Predictions of a model fitted to DFT for materials that may not exist.

With ML-r2SCAN, we obtain for a Pd2B contact on CdSe(0001) an interface energy of 0.69 J/m².

With ML-r2SCAN, we obtain for PdYGeSi2 (space group I4mm, #107) a predicted band gap of 0.00 eV.

With ML-r2SCAN, we obtain for RhIr2Al4 (space group R-3m) a plasma frequency of 5.12 eV.

With ML-r2SCAN, we obtain for the (012) surface of BaSrCdSO6 (space group F222) (from the bulk band edges) an ionization energy of 5.43 eV.